Task: estimate the ML-r²SCAN+rVV10 on a learned potential's paths result for Sr migration by the vacancy mechanism in Sr8FeSb2 (space group Cm) (path: the easiest).
Answer: activation energy for migration 0.47 eV

Task: estimate the ML-DFT (r2SCAN) result for Cr1 Pt1 Ru1 V1 (space group Pmmm).
Answer: estimated energy band gap 0.00 eV

Task: estimate the ML-r²SCAN+rVV10 with HSE06 band edges result for Fm-3m Mg2Si(110) on Fddd Ag2SeO4(011).
Answer: valence-band edge of Mg2Si above that of Ag2SeO4 2.13 eV

Task: estimate the ML-DFT (r2SCAN) result for a-SiO2 with a Ca3W overlayer (remark: a learned potential made the glass).
Answer: work of separation W_sep without relaxation 3.11 J m-2

Q: What does ML-hybrid DFT (HSE06) give for Sr on Ag's site in AgRhO2 (space group R-3m) (remark: further charges may be stable)?
A: The ε(+/0) − E_v is 2.11 eV.

Q: What does ML-r²SCAN+rVV10 give for the Td-MoTe2–1L-BiOBr interface?
A: The ideal work of separation (unrelaxed) is 0.21 J m-2.

Q: What does ML-DFT (r2SCAN) give for the O8 Pt2 Ti1 Zr1(1-12) surface (space group P-1)?
A: The specific surface energy is 1.31 J m-2.

Q: What does ML-DFT (r2SCAN) give for VPt3 on InP(110)?
A: The specific interface energy γ_i is 0.36 J m-2.